Machine-learning estimates, not calculations

| compound | theory | remark | work of separation [J/m^2] |
|---|---|---|---|
| orthorhombic NiSi(111)/cubic YH2(111) interface | surrogate r2SCAN+rVV10 | - | 2.51 |
| hexagonal WC(10-10)/orthorhombic ZnSb(010) interface | surrogate r2SCAN+rVV10 | this method failed a lab check: work of separation | 1.62 |
| rhombohedral GeSb2Te4(0001)/tetragonal BaSe3(100) interface | surrogate r2SCAN+rVV10 | - | 0.34 |
| hexagonal Tc(10-11)/orthorhombic NiB(010) interface | surrogate r2SCAN+rVV10 | - | 4.28 |
| R-3m KDyS2(0001) on Fm-3m Rb2SnCl6(110) | surrogate r2SCAN+rVV10 | - | 0.27 |
| Sn-terminated Zr2SnC(0001) (211 MAX structure) with an Y(0001) overlayer | surrogate r2SCAN+rVV10 | this method has passed no lab check, and failed one on pairs that react | 3.03 |
| NbC(110) (rock salt structure) with a NiAl(110) overlayer | surrogate r2SCAN+rVV10 | this method has passed no lab check, and failed one on pairs that react | 3.33 |
| rhombohedral Ni3C(01-12)/rhombohedral TlBiTe2(0001) interface | surrogate r2SCAN+rVV10 | this method failed a lab check: work of separation | 1.63 |
| tetragonal Ti5Si4(101)/cubic TiN(100) interface | surrogate r2SCAN+rVV10 | - | 2.43 |
| orthorhombic TiSi(001)/orthorhombic Cu2MgSiS4(010) interface | surrogate r2SCAN+rVV10 | this method failed a lab check: work of separation | 1.05 |
| TiSi2(021) [Cmcm]/cubic V(100) interface | surrogate r2SCAN+rVV10 | - | 4.36 |
| hexagonal TaGe2(10-10)/tetragonal Ti5Si4(001) interface | surrogate r2SCAN+rVV10 | - | 3.48 |
| Re(0001) on YPO4(100) (zircon structure) | surrogate r2SCAN+rVV10 | this method failed a lab check: a work of adhesion's change between two substrates | 0.87 |
| P4/mbm V3B2(110) on Fm-3m ThO2(111) | surrogate r2SCAN+rVV10 | this method failed a lab check: work of separation | 1.89 |
| cubic V3Sn(110)/orthorhombic Ni2Ge(100) interface | surrogate r2SCAN+rVV10 | - | 4.48 |
| tetragonal Ti2N(111)/cubic SmRh(100) interface | surrogate r2SCAN+rVV10 | - | 4.22 |
| cubic SrPd2(110)/tetragonal BaMoO4(001) interface | surrogate r2SCAN+rVV10 | this method failed a lab check: work of separation | 0.86 |
| hexagonal Be(0001)/cubic NdSe(100) interface | surrogate r2SCAN+rVV10 | - | 1.71 |
| monoclinic TaSb2(10-1)/hexagonal Ru(0001) interface | surrogate r2SCAN+rVV10 | - | 2.45 |
| orthorhombic Hf3AlN(001)/orthorhombic Ag3Sn(001) interface | surrogate r2SCAN+rVV10 | - | 2.33 |
| trigonal Nd2O2Se(0001)/hexagonal InN(10-10) interface | surrogate r2SCAN+rVV10 | - | 1.19 |
| trigonal Co2AlSi2(11-20)/cubic CeO2(110) interface | surrogate r2SCAN+rVV10 | this method failed a lab check: work of separation | 1.68 |
| tetragonal TiAlN2(001) [rock salt (100)]/cubic Ag(100) interface | surrogate r2SCAN+rVV10 | - | 2.01 |
| hexagonal Na3As(10-10)/trigonal ZrSe2(0001) interface | surrogate r2SCAN+rVV10 | - | 0.5 |
| cubic LiTl(100)/cubic HfN(100) interface | surrogate r2SCAN+rVV10 | - | 1.31 |
| Fm-3m Ac(111) on Fm-3m Co2MnAl(111) | surrogate r2SCAN+rVV10 | - | 3.39 |
| Pm-3m NiAl(110) on P63/mmc WS2(0001) | surrogate r2SCAN+rVV10 | this method failed a lab check: work of separation | 0.42 |
| tetragonal W2B(211)/cubic BaMoO3(100) interface | surrogate r2SCAN+rVV10 | - | 2.95 |
| tetragonal Hf2Si(001)/orthorhombic Nb2B3(010) interface | surrogate r2SCAN+rVV10 | - | 4.7 |
| TiSi2(010) (C49 structure) with a Sr(111) overlayer | surrogate r2SCAN+rVV10 | this method has passed no lab check, and failed one on pairs that react | 1.81 |
| cubic ZrN(100)/orthorhombic YCuS2(100) interface | surrogate r2SCAN+rVV10 | this method failed a lab check: work of separation | 0.98 |
| cubic Si(100)/tetragonal CuInTe2(001) interface | surrogate r2SCAN+rVV10 | - | 1.44 |